Machine-learning estimates, not calculations

| compound | functional | work of separation [J/m²] |
|---|---|---|
| Pnma YAlO3(110) on P-31m PbSb2O6(11-20) | ML-predicted r2SCAN+rVV10 | 2.58 |
| SiO2(110) [I-42d]/PtS(101) [P42/mmc] | ML-predicted r2SCAN+rVV10 | 1.47 |